None of the values below was calculated or measured; each is a machine-learned estimate of what the named method would yield. Some random noise has been added.

Q: What is the ML-predicted HSE06 complex binding energy (neutral pair from neutral constituents, positive means attraction) for oxygen substituting for germanium next to chromium substituting for silicon in zinc-blende SiGe (an ordered alloy)? A: about 2.1 eV.
The value we adopt for the ML-predicted HSE06 binding energy of the complex for neutral defects (energy cost of separating the pair) of Ca on Ge's site next to interstitial Au in diamond-cubic Ge (Fd-3m) is about 2.7 eV.
In ML-predicted HSE06, the E$_{b}$ (positive means attraction) for neutral defects associated with interstitial Mo next to interstitial W in zinc-blende InP (F-43m) is 2.5 eV.
For a bismuth-for-fluorine substitution next to a manganese-for-calcium substitution (Bi_F–Mn_Ca) in fluorite CaF₂, the binding energy (neutral defects, isolated defects minus complex) expected from ML-predicted HSE06 is 7.96 eV.
Using ML-predicted r²SCAN, we find that the segregation energy (negative when the best interface site is more stable than a site inside the semiconductor) for an interface between Mo₃Si and Ge(100) containing one Se atom in place of a host Ge atom (remark: an idealized interface) is about -2.5 eV.
For the total association energy (energy released when the vacancy and all dopants come together, all species neutral) for a vacancy decorated with one Mg and three B on adjacent substitutional sites in diamond-cubic Ge (Fd-3m, No. 227), the ML-predicted HSE06 value is 1.1 eV.
Method: ML-predicted HSE06; property: trapping energy (energy released when the neutral cluster binds one more neutral interstitial); structure: an extra Li atom between lattice sites held at a vacancy with two S on neighbouring lattice sites in Ge; value: 1.89 eV.
The E_bind (> 0 is attractive) for neutral defects for an interstitial Co atom neighboring substitutional Mg in cubic diamond (C), according to ML-predicted HSE06, is about 7.9 eV.
Modelling an extra C atom between lattice sites trapped by a complex of one vacancy and one C on adjoining lattice sites in Si-I with ML-predicted HSE06, one finds that the neutral-interstitial binding energy is 4.6 eV.
With ML-predicted r²SCAN, the relaxed work of adhesion for Au(111) on K-terminated cubic perovskite-type KMgF₃(001) with 12.7 Si atoms per square nanometre between them (remark: not checked against measurements) is 0.1 J/m².
This section concerns the Ru(0001)/zircon-type YVO₄(100) stack with Cl at 0.43 monolayer coverage between the layers (remark: not checked against measurements), whose relaxed interfacial work of separation in ML-predicted r²SCAN is 0.07 J/m².
Method: ML-predicted HSE06; property: binding energy Eb for neutral defects (isolated defects minus complex); structure: a complex of tungsten at a substitutional site and selenium at a substitutional site in silicon-I; value: 1.7 eV.
The ML-predicted r²SCAN work of separation (relaxed, with the impurity staying on whichever surface gives the lower energy) for Sb(0001) in contact with B-terminated aluminium diboride-type ScB₂(11-21) across an interface containing 10.5 atoms/nm² of H (remark: not checked against measurements) is about 0.0 J/m².
The value we adopt for the ML-predicted r2SCAN+rVV10 film-substrate work of separation (including relaxation, with the impurity remaining on the surface where it is more stable) of the Cu(001)/sinoite-type Si₂N₂O(010) interface after the addition of H at 5.2 atoms per nm² (remark: this method failed its lab check) is 1.1 J/m².
The ML-predicted HSE06 value of the binding energy Eb (> 0 is attractive) for neutral pair from neutral constituents for the (Cl_i–Zn_i) defect complex in Ge (germanium) is 1.1 eV.
For the binding energy (neutral pair from neutral constituents, energy released on pairing) for the Cr_i-Li_Ge associate in zincblende SiGe (ordered alloy), the ML-predicted HSE06 value is about 2.6 eV.
